Machine-learning estimates, not calculations

{"formula": "delafossite PtCoO2(0001)/tetragonal W5Si3(110) interface", "xc": "estimated r2SCAN+rVV10", "work of separation [J/m²]": 6.56}
{"formula": "tetragonal Nb3Si(100)/cubic HfB12(100) interface", "xc": "estimated r2SCAN+rVV10", "work of separation [J/m²]": 4.5}
{"formula": "cubic LiZn(111)/delafossite PtCoO2(0001) interface", "xc": "estimated r2SCAN+rVV10", "work of separation [J/m²]": 4.21}
{"formula": "orthorhombic Fe3Al2Si4(021)/orthorhombic YGe3(001) interface", "xc": "estimated r2SCAN+rVV10", "work of separation [J/m²]": 2.28}
{"formula": "cubic HfC(100)/rhombohedral BaNiF6(11-20) interface", "xc": "estimated r2SCAN+rVV10", "remark": "this method failed a lab check: work of separation", "work of separation [J/m²]": 2.32}
{"formula": "orthorhombic SrSn(001)/B27-TiB(210) interface", "xc": "estimated r2SCAN+rVV10", "work of separation [J/m²]": 1.65}
{"formula": "CsCl-type NdZn(100)/monoclinic Ir4Si5(001) interface", "xc": "estimated r2SCAN+rVV10", "work of separation [J/m²]": 3.38}
{"formula": "orthorhombic Bi2SiO5(110)/orthorhombic Bi2GeO5(110) interface", "xc": "estimated r2SCAN+rVV10", "work of separation [J/m²]": 1.77}
{"formula": "CsCl-type HoHg(111)/tetragonal Ti5Te4(110) interface", "xc": "estimated r2SCAN+rVV10", "work of separation [J/m²]": 1.47}
{"formula": "cubic Mg2Ge(110)/tetragonal ZnGeP2(110) interface", "xc": "estimated r2SCAN+rVV10", "work of separation [J/m²]": 1.47}
{"formula": "monoclinic Nb2Se(001)/tetragonal Ta2Se(001) interface", "xc": "estimated r2SCAN+rVV10", "work of separation [J/m²]": 0.7}
{"formula": "monoclinic Ta6S(100)/C15 NdMg2(111) interface", "xc": "estimated r2SCAN+rVV10", "work of separation [J/m²]": 2.55}
{"formula": "AlB2-type ThNi2(0001)/cubic ScS(100) interface", "xc": "estimated r2SCAN+rVV10", "work of separation [J/m²]": 2.23}
{"formula": "bcc W(110)/hexagonal Pt2Ge(10-11) interface", "xc": "estimated r2SCAN+rVV10", "work of separation [J/m²]": 4.46}
{"formula": "hexagonal Ru(10-11)/body-centered tetragonal In(001) interface", "xc": "estimated r2SCAN+rVV10", "work of separation [J/m²]": 2.95}
{"formula": "hexagonal Cr2AlC(0001)/cubic YMg(110) interface", "xc": "estimated r2SCAN+rVV10", "work of separation [J/m²]": 3.35}
{"formula": "P42/nmc HfO2(001) on I-42d SiO2(101)", "xc": "estimated r2SCAN+rVV10", "work of separation [J/m²]": 2.63}
{"formula": "Pnma Co2Si(001) on I4/mcm Ta5Si3(110)", "xc": "estimated r2SCAN+rVV10", "work of separation [J/m²]": 4.5}
{"formula": "Fd-3m NdPt2(111) on P-1 Te3SeO8(001)", "xc": "estimated r2SCAN+rVV10", "remark": "this method failed a lab check: work of separation", "work of separation [J/m²]": 2.85}
{"formula": "hexagonal C(0001)/orthorhombic SrCaGe(001) interface", "xc": "estimated r2SCAN+rVV10", "remark": "this method failed a lab check: work of separation", "work of separation [J/m²]": 0.56}
{"formula": "tetragonal Zr3Te(100)/tetragonal LaCuOS(001) interface", "xc": "estimated r2SCAN+rVV10", "remark": "this method failed a lab check: work of separation", "work of separation [J/m²]": 3.03}
{"formula": "tetragonal WSi2(001)/cubic Mo3Ge(110) interface", "xc": "estimated r2SCAN+rVV10", "work of separation [J/m²]": 4.99}
{"formula": "P63/mmc V2AlC(10-10) on P63/mmc Re(10-10)", "xc": "estimated r2SCAN+rVV10", "work of separation [J/m²]": 3.47}
{"formula": "hexagonal NbSi2(0001)/fcc Pt(111) interface", "xc": "estimated r2SCAN+rVV10", "work of separation [J/m²]": 5.28}